Values estimated by a neural network for known or invented materials (not simulated directly).

* triclinic Ge3In4O12 (No. 1), point defect Ge_In: ML-DD-RSH-CAM (remark: further charges may be stable) (+1/0) donor level above the valence band 4.56 eV
* tetragonal ZnGeAs2 (zinc germanium arsenide) (No. 122), point defect As_Ge: ML-r²SCAN with HSE06 band edges (remark: further charges may be stable) (+1/0) donor level above the valence band 0.85 eV
* orthorhombic Ag2RaS4Si (No. 23), point defect S_Ag: ML-HSE (remark: further charges may be stable) (+1/0) donor level above the valence band 0.06 eV
* monoclinic Ga2O3 (gallium(III) oxide) (No. 12), point defect H_i: ML-HSE (remark: further charges may be stable) (+1/0) donor level above the valence band 4.21 eV
* trigonal BaMg2Sb2 (No. 164), point defect Y_Ba: ML-HSE (remark: further charges may be stable) (+1/0) donor level above the valence band 1.35 eV
* antifluorite potassium telluride, point defect Sr_K: ML-HSE (remark: further charges may be stable) (+1/0) donor level above the valence band 2.91 eV
* monoclinic GeO4Pd (No. 12), point defect F_O: ML-r²SCAN+rVV10 with HSE06 band edges (remark: further charges may be stable) (+1/0) donor level above the valence band 2.01 eV
* monoclinic B4Si (No. 8), point defect Vac_B: ML-HSE (remark: further charges may be stable) (+1/0) donor level above the valence band 0.83 eV
* orthorhombic CdS2Zn (No. 33), point defect S_i: ML-r²SCAN with HSE06 band edges (remark: further charges may be stable) (+1/0) donor level above the valence band 0.64 eV
* hexagonal KNaO5PrTa (No. 189), point defect Vac_O: ML-r²SCAN with HSE06 band edges (remark: further charges may be stable; 4f levels left out) (+1/0) donor level above the valence band 4.03 eV
* monoclinic B4O11Sc2Sr2 (No. 15), point defect F_O: ML-DD-RSH-CAM (remark: further charges may be stable) (+1/0) donor level above the valence band 6.39 eV
* rhombohedral Fe2O9STe (No. 167), point defect H_i: ML-DD-RSH-CAM (remark: further charges may be stable) (+1/0) donor level above the valence band 3.82 eV